A fitted model's guesses for possibly hypothetical materials (not simulated directly).

ML-r²SCAN predicts that the LaSn/a-Al₂O₃ interface, interfacial oxygen 4.5 nm⁻² (remark: a learned potential made the glass) has an unrelaxed Wad of 2.67 J m-2.
ML-r²SCAN gives the largely disordered Zn₃Ca/a-Al₂O₃ interface, interfacial oxygen 4.5 nm⁻² (remark: a learned potential made the glass) an unrelaxed Wad of 2.61 J m-2.